YZnAsO (P2₁/c) (300 K) was studied in ML-r2SCAN meta-GGA, where its isotopically pure lattice thermal conductivity equals 4 W/(m K).

Within ML-r²SCAN+rVV10, Sr2SnSe2S2 (Ama2) (at 300 K) is found to have an isotopically pure lattice thermal conductivity of 0.9 W/(m K).

GdCu₃Fe₄O₁₂ (Pmmm) (300 K) was studied in ML-r²SCAN+U, where its isotopically pure lattice thermal conductivity equals 7 W/(m K).

BaNb₈O₁₄ (Pbam) (300 K) was studied in ML-r2SCAN meta-GGA, where its isotopically pure lattice thermal conductivity equals 7 W/(m K).

Within ML-r2SCAN meta-GGA, CdAlSiAs₃ (Cc) (temperature: 300) is found to have a mean lattice thermal conductivity with one isotope of each element at 300 K by the Boltzmann equation in r2SCAN of 11 W/(m K).

ZnCr5S8 (I-4m2) (temperature: 300) was studied in ML-r2SCAN meta-GGA, where its mean lattice thermal conductivity with one isotope of each element at 300 K by the Boltzmann equation in r2SCAN equals 14 W/(m K).

Within ML-r2SCAN meta-GGA, CsAl(SO₄)₂ (P3̄m1) (temperature: 300) is found to have a mean lattice thermal conductivity with one isotope of each element at 300 K by the Boltzmann equation in r2SCAN of 2.4 W/(m K).

Within ML-r2SCAN meta-GGA, CeWO5 (C2/c) (at 300 K) is found to have an isotopically pure lattice thermal conductivity of 3 W/(m K).

Ir₂GaAsS₆ (Pc) (temperature: 300) was studied in ML-r²SCAN+rVV10, where its mean lattice thermal conductivity with one isotope of each element at 300 K by the Boltzmann equation in r2SCAN equals 11 W/(m K).

Within ML-r2SCAN meta-GGA, ordered LaAs₀.₂₅P₀.₇₅ (Amm2) is found to have a mean lattice thermal conductivity with one isotope of each element at 300 K by the Boltzmann equation in r2SCAN of 7 W/(m K).

Be₇SiN₆ (P2₁) (temperature: 300) was studied in ML-r2SCAN meta-GGA, where its mean lattice thermal conductivity with one isotope of each element at 300 K by the Boltzmann equation in r2SCAN equals 30 W/(m K).

MgAl4SiN6 (Pm) (temperature: 300) was studied in ML-r2SCAN meta-GGA, where its mean lattice thermal conductivity with one isotope of each element at 300 K by the Boltzmann equation in r2SCAN equals 131 W/(m K).

LaHfTaW₂MoS₁₀ (P2₁/m) (temperature: 300) was studied in ML-r²SCAN+rVV10, where its mean lattice thermal conductivity with one isotope of each element at 300 K by the Boltzmann equation in r2SCAN equals 4 W/(m K).

Within ML-r2SCAN meta-GGA, Y8Si3GeO20 (P-1) is found to have a mean lattice thermal conductivity with one isotope of each element at 300 K by the Boltzmann equation in r2SCAN of 2.4 W/(m K).

Within ML-r2SCAN meta-GGA, Pb₂HfO₄ (Pmmm) (300 K) is found to have an isotopically pure lattice thermal conductivity of 3.0 W/(m K).

Within ML-r2SCAN meta-GGA, CaMg₂WN₄ (Pmn2₁) (300 K) is found to have an isotopically pure lattice thermal conductivity of 17 W/(m K).